Estimated by a model fitted to DFT

Within estimated r²SCAN+rVV10, Fm-3m NiSi2(110) on I4/mmm NbGa3(112) is found to have an interfacial work of separation of 2.2 J/m².
Within estimated r²SCAN+rVV10, Cr (110)/NbC (110) (remark: this method has passed no lab check, and failed one on pairs that react) is found to have an interfacial work of separation of 4.4 J/m².
Within estimated r²SCAN+rVV10, Cmcm CaSO4(100) on Cmcm BaZnOS(110) is found to have an interfacial work of separation of 0.6 J/m².
Within estimated r²SCAN+rVV10, Fm-3m SnF3(100) on Fm-3m NaI(100) is found to have an interfacial work of separation of 0.3 J/m².
Within estimated r²SCAN+rVV10, a film of ScB₂ (112̄0) [P6/mmm] on WO₃ (001) [P4/nmm] (remark: this method failed a lab check: work of separation) is found to have an interfacial work of separation of 2.4 J/m².
Hf (0001)/HfSiO₄ (101) was studied in estimated r²SCAN+rVV10 (remark: this method failed a lab check: a work of adhesion's change between two substrates), where its interfacial work of separation equals 2 J/m².
Within estimated r²SCAN+rVV10, a film of SrPd₂ (110) [Fd3̄m] on PtAl (110) [P2₁3] is found to have an interfacial work of separation of 2.8 J/m².
a film of TaS₂ (0001) [P6₃/mmc] on ZrTe (112̄0) [P6̄m2] was studied in estimated r²SCAN+rVV10, where its interfacial work of separation equals 1.3 J/m².
Pnma NdScO3(100) on Pnma NaMgF3(010) was studied in estimated r²SCAN+rVV10, where its interfacial work of separation equals 1 J/m².
a film of BaAg₂ (011) [Imma] on IrGe (011) [Pnma] was studied in estimated r²SCAN+rVV10, where its interfacial work of separation equals 2 J/m².
Within estimated r²SCAN+rVV10, a film of LaZn₅ (101̄0) [P6/mmm] on Ru₄Si₃ (010) [Pnma] is found to have an interfacial work of separation of 2.8 J/m².
Within estimated r²SCAN+rVV10, a film of ScPt₃ (111) [Pm3̄m] on ZrAl₃ (001) [I4/mmm] is found to have an interfacial work of separation of 4.1 J/m².
Within estimated r²SCAN+rVV10, a film of Pd₄S (001) [P4̄2₁c] on NiGe (011) [Pnma] is found to have an interfacial work of separation of 3.5 J/m².
Pa-3 SrN2O6(100) on P63mc GaN(11-20) was studied in estimated r²SCAN+rVV10, where its interfacial work of separation equals 0.5 J/m².
a film of K₂SnCl₆ (111) [Fm3̄m] on KSmS₂ (0001) [R3̄m] was studied in estimated r²SCAN+rVV10, where its interfacial work of separation equals 0.3 J/m².
Within estimated r²SCAN+rVV10, a film of CoPt (101) [P4/mmm] on HoTl (100) [Pm3̄m] is found to have an interfacial work of separation of 3.9 J/m².
a film of TaN (100) [Fm3̄m] on SrSn (001) [Cmcm] was studied in estimated r²SCAN+rVV10, where its interfacial work of separation equals 1.2 J/m².
Within estimated r²SCAN+rVV10, a film of Nb₃B₄ (001) [Immm] on RbTmO₂ (101̄4) [R3̄m] (remark: this method failed a lab check: work of separation) is found to have an interfacial work of separation of 2 J/m².
Within estimated r²SCAN+rVV10, Fd-3m YNi2(111) on R-3 MnTiO3(0001) (remark: this method failed a lab check: work of separation) is found to have an interfacial work of separation of 3 J/m².
Within estimated r²SCAN+rVV10, a film of LuIr₂ (111) [Fd3̄m] on InF₃ (0001) [R3̄c] (remark: this method failed a lab check: work of separation) is found to have an interfacial work of separation of 2.6 J/m².
a film of Au (110) [Fm3̄m] on OsP₂ (010) [Pnnm] was studied in estimated r²SCAN+rVV10 (remark: this method failed a lab check: work of separation), where its interfacial work of separation equals 2.1 J/m².
Within estimated r²SCAN+rVV10, Cd(0001) on In2O3(0001) (corundum structure) (remark: this method failed a lab check: a work of adhesion's change between two substrates) is found to have an interfacial work of separation of 1.1 J/m².
Within estimated r²SCAN+rVV10, a film of Mg₂Ge (110) [Fm3̄m] on Si₃N₄ (101̄0) [P31c] is found to have an interfacial work of separation of 1.8 J/m².
a film of DyH₂ (110) [Fm3̄m] on MoO₂ (001) [P4₂/mnm] was studied in estimated r²SCAN+rVV10, where its interfacial work of separation equals 2.5 J/m².
Fddd TiGe2(111) on Fm-3m CoO(100) was studied in estimated r²SCAN+rVV10 (remark: this method failed a lab check: work of separation), where its interfacial work of separation equals 1.1 J/m².
a film of Mg₂V₂O₇ (001) [P1̄] on AlInP₂ (100) [P4̄m2] [zincblende (110)] was studied in estimated r²SCAN+rVV10, where its interfacial work of separation equals 0.9 J/m².
Ag (001)/YOF (0001) was studied in estimated r²SCAN+rVV10 (remark: this method failed a lab check: a work of adhesion's change between two substrates), where its interfacial work of separation equals 0.5 J/m².
Zr (0001)/WSi₂ (001) was studied in estimated r²SCAN+rVV10 (remark: this method has passed no lab check, and failed one on pairs that react), where its interfacial work of separation equals 4.3 J/m².
a film of YGe (010) [Cmcm] on PrPt₂ (110) [Fd3̄m] was studied in estimated r²SCAN+rVV10, where its interfacial work of separation equals 2.9 J/m².
Within estimated r²SCAN+rVV10, a film of Pb (100) [Fm3̄m] on Na₃P (0001) [P6₃/mmc] (remark: this method failed a lab check: work of separation) is found to have an interfacial work of separation of 0.6 J/m².
a film of SrPd₂ (100) [Fd3̄m] on ZnS (110) [F4̄3m] was studied in estimated r²SCAN+rVV10 (remark: this method failed a lab check: work of separation), where its interfacial work of separation equals 1.3 J/m².
Within estimated r²SCAN+rVV10, a film of Cu₂GeTe₃ (010) [Imm2] on Ge₃N₄ (101̄0) [P31c] (remark: this method failed a lab check: work of separation) is found to have an interfacial work of separation of 1.1 J/m².